{"formula": "tetragonal Bi2Cu2Nb3O12", "sg": "No. 119", "xc": "ML-r2SCAN+rVV10", "enthalpy of formation [eV atom⁻¹]": -2.09}
{"formula": "non-crystalline aluminum niobium tungsten oxide (Al0.83Nb0.12W0.05O1.695)", "xc": "ML-r2SCAN+rVV10", "remark": "a learned potential made the glass", "modulus of elasticity [GPa]": 141}
{"formula": "triclinic Cd2Ca2SiGeN4O2", "sg": "No. 1", "xc": "ML-r²SCAN", "enthalpy of formation [eV atom⁻¹]": -1.24}
{"formula": "arsenene monolayer supported on Ag(100)", "xc": "ML-r2SCAN+rVV10", "unrelaxed work of adhesion [J m-2]": 0.82}
{"formula": "La5Si3/ZnO(0001) interface", "xc": "ML-r2SCAN with HSE06 band edges", "remark": "this method failed a lab check", "electron barrier height [eV]": -0.50}
{"formula": "cubic SnF3(100)/cubic RbMnF3(100) stack", "xc": "ML-r2SCAN+rVV10", "remark": "this method failed a lab check", "work of interfacial separation [J m-2]": 0.66}
{"formula": "rhombohedral HoTlTe2", "sg": "No. 166", "xc": "ML-r2SCAN and r2SCAN+rVV10", "static dielectric constant ε0": 20.1}
{"formula": "orthorhombic sodium metavanadate", "sg": "No. 62", "xc": "ML-r2SCAN+U and HSE06", "clamped-ion dielectric permittivity ε(∞)": 3.11}